Compound & Space group & System & Functional & Remark & Result \\
\hline
P4/mmm TiAlN2(001) [rock salt (100)] on Fddd TiSi2(010) & - & - & ML-r²SCAN+rVV10 & this method failed a lab check & separation work 2.20 J/m^2 \\
P6$_{3}$/mmc RhTe(10$\bar{1}$0) on Fm$\bar{3}$m Pt(100) & - & - & ML-r²SCAN+rVV10 & this method failed a lab check & separation work 2.65 J/m^2 \\
(111) Sr$_{3}$SiI$_{2}$ surface & No. 70 & from the bulk band edges & ML-HSE06 & - & valence band maximum below the vacuum level 2.94 eV \\
strontium in nickel at 800 K & - & - & ML-r2SCAN & - & Gibbs energy of GB segregation -2.17 eV \\
KNbO$_{3}$/LaAl$_{x}$Y$_{1-x}$O$_{3}$ (x = 0.5) interface (substrate: Ba$_{0.5}$Sr$_{0.5}$TiO$_{3}$(001)) & - & - & an ML model of a dielectric-dependent hybrid + SOC & this method failed a lab check & E$_{c}$(second layer) - E$_{c}$(first layer) 3.75 eV \\
In$_{0.0625}$Al$_{0.25}$Ga$_{0.6875}$N/In$_{x}$Ga$_{1-x}$N (x = 0.125) interface (substrate: Al$_{0.25}$Ga$_{0.75}$N(0001)) & - & - & ML-HSE06 + SOC & this method failed a lab check & E$_{v}$(first layer) - E$_{v}$(second layer) -0.27 eV \\
copper rhenium fluoride CuReF$_{6}$ & No. 2 & - & ML-r²SCAN and HSE06 & - & ε$_{∞}$ 2.81 \\
C13H15WO6 & P-1 & - & ML-r²SCAN+rVV10 & - & average electron effective mass 9.2 m₀ \\
YPo & No. 225 & - & ML-r²SCAN+rVV10 & - & shear modulus 17.6 GPa \\
amorphous Al2O3 on GaP & - & - & ML-r²SCAN with hybrid band edges & a learned potential made the glass; this method failed a lab check & E$_{c}$(insulator) - E$_{c}$(semiconductor) 1.77 eV \\
RuPS & No. 14 & As atom occupying a S lattice site, in the growth limit that most favours this defect & ML-r²SCAN with HSE06 band edges & further charges may be stable & ΔH$_{f}$ (E$_{F}$ = E$_{VBM}$ + E$_{g}$/2) 0.74 eV \\
film of Fm$\bar{3}$m Al(100) on Fm$\bar{3}$m PbSe(111), lattice match 3 & - & - & ML-r²SCAN+rVV10 with HSE06 band edges & this method failed a lab check & electron Schottky barrier 0.16 eV \\
AlAs/In$_{x}$Ga$_{1-x}$P (x = 0.875) interface (substrate: In$_{0.8125}$Al$_{0.1875}$P(001)) & - & - & ML-HSE06 + SOC & this method failed a lab check & E$_{c}$(second layer) - E$_{c}$(first layer) -0.29 eV \\
MgNbSi2Ru2 & Ama2 & - & ML-r²SCAN, quasi-harmonic to first order & - & r2SCAN-calculated average linear thermal expansivity at room temperature 7.5 ×10⁻⁶ K⁻¹ \\
Rh2FeAl & P4/mmm & neutral Al vacancy, Al-rich & ML-r2SCAN & - & defect formation energy 3.16 eV \\
H$_{12}$C$_{15}$Se$_{2}$S$_{2}$ & No. 5 & - & ML-r²SCAN+rVV10 & - & shear modulus 5.4 GPa \\